The following values are all machine-learning estimates of the named functional's results, rather than calculations or measurements. Some random noise has been added.

In the case of a defect pair in SiGe, ordered as zinc blende (the real alloy is random) with the Br_Ge substitutional defect next to Na at a site normally held by Ge, the neutral complex binding energy from ML-predicted HSE06 is 2.7 eV.
Turning to Bi at a site normally held by Si where Sr (fcc) meets SiGe(001) (remark: an idealized interface), the ML-predicted r2SCAN segregation energy (final minus initial energy as the dopant leaves the semiconductor interior for the best interface site) amounts to -2.0 eV.
Checked the ML-predicted r2SCAN relaxed film-substrate work of separation for a layer of Ir(111) on a substrate of rock salt-type TaN(001) with Cl at 2/3 monolayer coverage sandwiched between them (remark: not checked against measurements) and got about 0.4 J/m².
The value we adopt for the ML-predicted r2SCAN segregation energy (best interface site versus semiconductor bulk, negative values favour pile-up) of the Zr_i defect placed at the Ta3Sn-on-Si(110) interface (remark: an idealized interface) is -2.5 eV.
For W(110) in contact with rock salt-type TiC(110) across an interface containing an amount of Si equivalent to 0.55 ML (remark: not checked against measurements), the relaxed work of adhesion at the ML-predicted r2SCAN level of theory is 3.2 J/m².
The ML-predicted r2SCAN result for the interfacial segregation energy of the Ni_i defect placed at the amorphous SiO2-on-SiGe3(001) interface (remark: an idealized interface; a learned potential made the glass) is -0.09 eV.
The ML-predicted HSE06 number for the binding energy (separated minus paired, all defects neutral) of Re at a site normally held by Sc paired with Ga occupying one Sc site at nearest-neighbour distance in bixbyite Sc2O3 is 0.0 eV.
